Output of a DFT surrogate for materials that may not exist (not first-principles results):

[ML-r2SCAN with HSE06 band edges] Cu2ZnSiSe2S2 [C2], point defect N_Si, at the defect's most favorable μ limit (remark: further charges may be stable): formation energy (E_F = E_g/2) = 4.40 eV
[ML-r2SCAN] CPt2B2 [I4/mmm]: shear modulus = 94 GPa
[ML-r2SCAN with HSE06 band edges] alpha-magnesium sulfate, point defect Ga_i, at the defect's most favorable μ limit (remark: further charges may be stable): formation energy (E_F = E_g/2) = 4.53 eV
[ML-GW (G₀W₀@r2SCAN)] Y3Sc3Zn14Cu2Ge2 [P-1]: estimated band gap E_g = 0.43 eV
[ML-r2SCAN+rVV10] a-Co32As68 (remark: a learned potential made the glass): density = 6.20 g cm⁻³
[ML-r2SCAN+rVV10] two-layer SnReTe4 (remark: this method failed a lab check): ideal work of separation = 0.344 J/m²
[ML-r2SCAN+rVV10] AgI [P4/nmm], (001) surface: ionization energy = 5.75 eV
[ML-r2SCAN+rVV10] film of Au (100) [Fm-3m] on Pb2OClF (010) [Cmme] (remark: this method failed a lab check): work of separation W_sep = 0.53 J/m²
[ML-r2SCAN] Au–Ga2AsSb (001) interface: interfacial energy σ = 0.31 J/m²
[ML-r2SCAN+U] PdTi(PO4)2 [P2_1/m]: hole effective mass = 6.2 m_0
[ML-HSE06+SOC] interface of Ge with Zn0.375Mg0.625S0.875Se0.125 on a (001) Zn0.1875Mg0.8125S substrate (remark: this method failed a lab check): valence-band offset (Ge minus Zn0.375Mg0.625S0.875Se0.125) = 2.42 eV
[ML-r2SCAN+rVV10] EuGeF7 (0 0 1) [P2_1/m]: ionization energy = 9.34 eV
[ML-r2SCAN] ScY on amorphous HfO2 with 7 O/nm² between them (remark: a learned potential made the glass): work per unit area to separate the interface without relaxation = 3.67 J/m²
[ML-r2SCAN] Ba6PoO8 (3 3 1) [Fm-3m]: ionization energy = 2.84 eV
[ML-r2SCAN+rVV10] two-layer PbBi2Se4 (remark: this method failed a lab check): ideal work of separation = 0.294 J/m²
[ML-PBEsol] Gd8Au4O15 (0 1 0) [Cmcm]: surface energy = 0.95 J/m²